Co2Pd9Si (space group Pm, no. 6); ML-HSE06; estimated band gap: 0.00 eV
C8H4BrNO3 (space group Pna21, no. 33); ML-HSE06; estimated band gap: 3.06 eV
Ba3Ti2CO9 (space group P4mm); ML-HSE06; estimated band gap: 3.37 eV
F31Na7Zr6 (space group R-3, no. 148); ML-HSE06; estimated band gap: 8.33 eV
Be4S5Zn (space group R3m, no. 160); ML-evGW0; estimated band gap: 4.51 eV
FeHf2P3S12 (space group C2/c, no. 15); ML-HSE06; estimated band gap: 1.91 eV
C15H15IF2O4 (space group Cc); ML-HSE06; estimated band gap: 4.53 eV
Li2CeYF8 (space group P212121); ML-HSE06; estimated band gap: 4.92 eV